A fitted model's guesses for real and hypothetical materials (not calculations):

Crystal & Space group & Case & Method & Remark & Result \\
\hline
TaN & I41md & - & ML-r²SCAN & without LO-TO splitting & highest zone-center phonon frequency 616 cm⁻¹ \\
amorphous Ga58B42 oxynitride with 48% N & - & - & ML-r2SCAN+rVV10 & a learned potential made the glass & Young's modulus 112 GPa \\
Sr3Be3In2Co2O12 & P-1 & - & ML-r²SCAN & - & bulk modulus 134 GPa \\
amorphous HfSiO$_4$ with a Nb$_3$Ru overlayer & - & - & ML-r²SCAN & a learned potential made the glass & unrelaxed work of separation 2.01 J/m² \\
Ca$_3$In$_3$Te$_2$Se & R-3 & - & ML-r2SCAN+rVV10 & without LO-TO splitting & highest zone-center phonon frequency 215 cm⁻¹ \\
amorphous In$_2$O$_3$-HfO$_2$-ZnO (molar ratio 25.8:40.3:34) & - & - & ML-r2SCAN+rVV10 & a learned potential made the glass & formation energy -2.44 eV/atom \\
bilayer Na2Pt(OH)6 & - & - & ML-r2SCAN+rVV10 & this method failed a lab check & work of separation 0.620 J/m² \\
Pb$_{15}$Ti$_{16}$O$_{45}$(TeO$_3$) & P1 & - & ML-r²SCAN & - & shear modulus 40.0 GPa \\
NaSc2Se3 & P-3m1 & - & ML-GGA-PBEsol & - & formation energy -1.65 eV per atom \\
amorphous Sr19Ge4Te77 & - & - & ML-r2SCAN with HSE06's shift & a learned potential made the glass; this method failed a lab check & estimated Tauc gap 0.90 eV \\
monoclinic UIn$_2$Br$_2$Cl$_4$ & C2/m & - & ML-HSE & - & estimated band gap 3.02 eV \\
Cu(001) on SrHfO3(001) (orthorhombic perovskite structure) & - & - & ML-r2SCAN+rVV10 with HSE06 band edges & - & electron barrier 2.01 eV \\
KP3O8 & P21/c & (10-1) surface, from the bulk band edges & ML-HSE & - & ionization potential 9.14 eV \\
U$_2$TiNb$_3$Ir$_{12}$ & I4/mmm & - & ML-r²SCAN & - & shear modulus 132 GPa \\
YAl & Cmcm & (001) facet & ML-r²SCAN & - & work function 3.54 eV \\
amorphous La$_{0.6}$Si$_{0.4}$O$_{1.7}$ on a 4H-SiC substrate & - & - & ML-r2SCAN with hybrid band edges & a learned potential made the glass; this method failed a lab check & electron barrier 1.53 eV \\
Ti-terminated Ti$_2$SnC(0001) with a Fe(110) overlayer & - & - & ML-r2SCAN+rVV10 & this method failed a lab check & work of separation 4.76 J/m² \\
MgCu & Pm-3m & (110) facet & ML-r²SCAN & - & adsorption energy of NH3 by r2SCAN -0.73 eV \\
Pb2(CO3)Br2 & P4/mbm & - & ML-r²SCAN & - & shear modulus 15.7 GPa \\
NiMgF & P-62m & (30-31) surface & ML-r²SCAN & - & work function 3.62 eV \\
SiAsSe & Pc & - & ML-r²SCAN & - & formation energy -0.28 eV per atom \\
As$_2$Pd$_3$Se$_8$ & Pbam & As vacancy & ML-r2SCAN with HSE06 band edges & further charges may be stable & transition level above valence band (+1/0) 0.45 eV \\
ScVO4 & C2/c & interstitial V & ML-r2SCAN with HSE06 band edges & further charges may be stable & transition level above valence band (+1/0) 3.03 eV \\
Ti$_5$C$_4$N & C2/m & - & ML-r²SCAN & - & plasma frequency 4.42 eV \\